Estimated by a model fitted to DFT

Compound; Theory; Remark; Work of separation [J/m2]
film of hexagonal Cr2AlC(0001) on cubic InTe(110); ML-r2SCAN+rVV10; -; 2.57
film of hexagonal AlTi4N3(0001) on hexagonal ZrB2(10-11); ML-r2SCAN+rVV10; -; 4.14
film of cubic Na(110) on cubic PrMg(100); ML-r2SCAN+rVV10; -; 0.66
film of tetragonal Zr9S2(001) on cubic Co(100); ML-r2SCAN+rVV10; -; 4.04
film of orthorhombic YGe(001) on orthorhombic Y3Ge4(001); ML-r2SCAN+rVV10; -; 2.49
Cd(0001) on top of MoO2(010); ML-r2SCAN+rVV10; this method has passed no lab check, and failed one on pairs that react; 0.65
AgMg(110) on BN(0001) (layered boron nitride structure); ML-r2SCAN+rVV10; this method failed its lab check; 0.3
Fm-3m KBr(100) on Fm-3m Cs2ZrCl6(100); ML-r2SCAN+rVV10; -; 0.16
film of rhombohedral SnSb2Te4(0001) on rhombohedral YI3(0001); ML-r2SCAN+rVV10; -; 0.22
film of tetragonal MnPt(110) on cubic Pt(100); ML-r2SCAN+rVV10; -; 4.56
film of hexagonal Tc(10-10) on cubic YRh2(100); ML-r2SCAN+rVV10; -; 3.76
film of cubic Co2FeAl(110) on tetragonal CuAlSe2(101); ML-r2SCAN+rVV10; this method failed a lab check: work of separation; 1.58
Fm-3m Ir2P(100) on Fm-3m BaO(100); ML-r2SCAN+rVV10; this method failed a lab check: work of separation; 1.84
P6/mmm VB2(10-11) on Pnma ZrGe(110); ML-r2SCAN+rVV10; -; 2.31
film of hexagonal Ru2B3(10-12) on hexagonal YbSi2(11-20); ML-r2SCAN+rVV10; -; 3.03
film of hexagonal Co(10-10) on tetragonal GeO2(100); ML-r2SCAN+rVV10; this method failed a lab check: work of separation; 1.12